Properties predicted by machine learning for known or invented materials (not simulated directly):

When CaYFe4Ge4 (104) in P4/mmm, tetragonal is calculated with an ML model of the study of adsorption in HSE06 (starting from r2SCAN's structures), the energy of adsorption of CO from the Heyd–Scuseria–Ernzerhof (HSE06) functional is -1.41 eV.
When the (221) surface of ZnAl2 in Cmcm is calculated with ML-RPBE, the ΔE_H (RPBE) is 0.19 eV.
We ran ML-RPBE on Mo4AlSi3 (10-10) in P6_3/mmc, hexagonal and found that its ΔE_H (RPBE) is -0.44 eV.
When Fe2Co3Pd (0001) in P-3m1, trigonal is calculated with an ML model of the study of adsorption in HSE06 (starting from r2SCAN's structures), the hybrid-DFT (HSE06) adsorption energy for *S is -1.37 eV.